Estimated by a model fitted to DFT

monoclinic zirconia (P2_1/c, No. 14), C_O-S_O associate by ML-predicted HSE06 (remark: shallow levels aren't counted) → (0/−2) CTL above the VBM 3.6 eV
sapphire (alumina), Fe_Al-Cu_i associate by surrogate HSE06 (remark: shallow levels aren't counted) → (−2/−3) CTL below the CBM 0.03 eV